Surrogate-model predictions

1. fluorite-type DyH₂(111) with a rhombohedral Y₂C(0001) overlayer: ML-r2SCAN+rVV10 work of separation per unit area 1.8 J/m^2
2. trigonal BeF₂(10-10) with an orthorhombic Ge₂ON₂(010) overlayer: ML-r2SCAN+rVV10 work of separation per unit area 1.9 J/m^2
3. cubic SrO(100) with an orthorhombic PdSi(011) overlayer: ML-r2SCAN+rVV10 (remark: this method failed a lab check: work of separation) work of separation per unit area 1.5 J/m^2
4. Sn-terminated Zr₂SnC(0001) with a V(110) overlayer: ML-r2SCAN+rVV10 (remark: this method has passed no lab check, and failed one on pairs that react) interface separation energy 3.7 J/m^2
5. cubic Na₂Se(110) with a cubic Laves phase ScNi₂(110) overlayer: ML-r2SCAN+rVV10 (remark: this method failed a lab check: work of separation) work of separation per unit area 1.4 J/m^2
6. orthorhombic Sr₃GeO(010) with an α-Co₂Si(100) overlayer: ML-r2SCAN+rVV10 (remark: this method failed a lab check: work of separation) work of separation per unit area 1.7 J/m^2
7. hexagonal NbB₂(0001) with an orthorhombic Ni₃B(010) overlayer: ML-r2SCAN+rVV10 work of separation per unit area 5.7 J/m^2
8. orthorhombic KO(110) with a MAX-phase Zr₂InN(10-10) overlayer: ML-r2SCAN+rVV10 (remark: this method failed a lab check: work of separation) work of separation per unit area 0.4 J/m^2
9. α-Al(100) with a tetragonal Ta₃B₂(111) overlayer: ML-r2SCAN+rVV10 work of separation per unit area 3.7 J/m^2
10. monoclinic Bi₂In₄S₉(100) with a tetragonal YSi₂(001) overlayer: ML-r2SCAN+rVV10 (remark: this method failed a lab check: work of separation) work of separation per unit area 0.6 J/m^2
11. cubic FeSi(110) with a cubic Ni₃Ge(110) overlayer: ML-r2SCAN+rVV10 (remark: this method failed a lab check: work of separation) work of separation per unit area 4.6 J/m^2
12. cubic CuBr(110) with a rhombohedral BaTiO₃(11-20) overlayer: ML-r2SCAN+rVV10 work of separation per unit area 0.8 J/m^2
13. orthorhombic CaBr₂(110) with a hexagonal Ru(0001) overlayer: ML-r2SCAN+rVV10 (remark: this method failed a lab check: work of separation) work of separation per unit area 0.6 J/m^2
14. D8m W₅Si₃(110) with a cubic Mo₃Ga(110) overlayer: ML-r2SCAN+rVV10 work of separation per unit area 5.4 J/m^2
15. mullite-type Bi₂Al₄O₉(010) with an orthorhombic ZrPtGe(100) overlayer: ML-r2SCAN+rVV10 (remark: this method failed a lab check: work of separation) work of separation per unit area 2.6 J/m^2
16. orthorhombic TiGe₂(010) with a B2 NdZn(100) overlayer: ML-r2SCAN+rVV10 work of separation per unit area 2.6 J/m^2